lead(001)/niobium nitride (001) (rock salt type) interface | ML-r²SCAN+rVV10 (remark: this method failed a lab check) | W_sep 0.97 J/m2
phosphorus-tellurium-selenium glass (10 at.% P, 83 at.% Te and 7 at.% Se) | ML-r²SCAN+rVV10 (remark: a learned potential made the glass) | E_form 0.13 eV/atom
Sr2LaTi3O9 (P4mm), neutral Ti vacancy, Ti-rich | ML-r²SCAN+U | defect formation enthalpy ΔHf 3.62 eV
CaNi3O4 (I41/acd, #142) | ML-DD-r²SCANH with spin-orbit coupling | estimated energy gap 3.59 eV
C4ScV3 (Cmmm, #65), (201) surface | ML-RPBE | nitrogen adsorption energy calculated with the RPBE functional -0.03 eV
In0.25Ga0.75As0.1875Sb0.8125/Al0.5625Ga0.4375P0.1875Sb0.8125 on InP(001) | ML-HSE06+SOC (remark: this method failed a lab check) | barrier height for holes going from In0.25Ga0.75As0.1875Sb0.8125 to Al0.5625Ga0.4375P0.1875Sb0.8125 0.40 eV
In0.5625Al0.4375As0.375Sb0.625/In0.4375Ga0.5625As0.375Sb0.625 on In0.75Al0.25As(001) | ML-HSE06+SOC (remark: this method failed a lab check) | barrier height for electrons going from In0.5625Al0.4375As0.375Sb0.625 to In0.4375Ga0.5625As0.375Sb0.625 -0.41 eV
Ca4O6Ru (R-3c, #167) | ML-PBEsol+U | low-frequency dielectric constant 17.4
Rh13Al2 (P-1) | ML-DFT-r2SCAN (remark: without LO-TO splitting) | highest phonon wavenumber at q = 0 (without LO–TO splitting) 305 cm-1
NbPd3 in contact with SiGe(100) | ML-DFT-r2SCAN | specific interfacial energy -0.01 J/m2
Mo5Se2Si (I4/mmm, #139), (001) surface | an ML model of the study of adsorption in HSE06 (starting from r²SCAN's structures) | adsorption energy E_ads of CH3 calculated with the HSE06 hybrid functional 1.39 eV
germanium-arsenic-tellurium-sulfur glass (42 at.% Ge, 10 at.% As, 29 at.% Te and 19 at.% S) | ML-r²SCAN with HSE06's shift (remark: a learned potential made the glass; this method failed a lab check) | estimated optical gap E_opt from Tauc extrapolation 0.59 eV
Al/Ge-doped Bi2O3 glass (17 cation % Al and 4 cation % Ge) | ML-r²SCAN+rVV10 (remark: a learned potential made the glass) | mass density 7.68 g cm⁻³
Ca3GeSe4 (Pmm2, #25) | ML-r²SCAN and r²SCAN+rVV10 | low-frequency dielectric constant 37.0
Ag2BePd6 (Fm-3m, #225) | ML-DFT-r2SCAN | room-temperature resistivity 7.4 uOhm cm
yttrium monotelluride in contact with InAlAs2(110) | ML-DFT-r2SCAN | specific interfacial energy -0.15 J/m2
Mg13Mn3O11Se8 (P2, #3) | ML-r²SCAN+U | modulus of rigidity (G) 54 GPa
BaAu2In (Pnma) | ML-DFT-r2SCAN | intraband plasma frequency 2.75 eV
antimony(0001)/Zr-terminated strontium zirconate (101) (orthorhombic perovskite type) interface | ML-r²SCAN+rVV10 with HSE06 band edges | barrier height ΦBn 2.84 eV
AgBr4NaSr (Imma, #74), sodium vacancy (V_Na) | ML-DFT-HSE06 (remark: further charges may be stable) | E(0/+1) - E_VBM 0.26 eV
FeHfZnZr (Amm2, #38) | ML-DFT-r2SCAN | formation enthalpy -0.12 eV/atom
AlBe3NaTe5 (Pm, #6) | ML-r²SCAN+rVV10 | average linear thermal expansion coefficient at 300 K 10.8 10⁻⁶/K
TbVO4 (C2/c), interstitial V | ML-DFT-HSE06 (remark: further charges may be stable; 4f levels left out) | E(-1/0) - E_VBM 3.74 eV
ZnZr2 (I4/mmm, #139) | ML-DFT-PBEsol | room-temperature resistivity 44.3 uOhm cm